crystal & symmetry & functional & predicted Eg [eV] \\
\hline
Hf2PdAu6 & C2/m & ML-r2SCAN meta-GGA & 0.00 \\